Estimates, from a fitted model

compound | ML-estimated Debye temperature [K]
PPt 266
Fd-3m Mn2Sr 241
Mn6DySi6 640
IrAl2 413
MnPd2.7Pt2.3P 250
Ba2ZnTe0.5W0.5O6 353
GdLa2 151
Sm0.1Ca1.9PtP3 325
Hg4La 130
TiNbVHfSc 233
YCr 256
Ru6Nb7 355
Sr3ZnO4 404
P4/nmm LaRuAs0.7P0.3O 337
LaSr0.4Cr0.6NiO4 452
PtNiSr 222
Cr2CeSi2Ge 406
GdPd2Os1.6Ge0.4 241
AgAl6Te2 267
MnLaC2 413
Ti0.91Ta0.09 306
P-4m2 PdCr3N 425
Im-3m As0.97Ti0.03 264
V9Ta2 313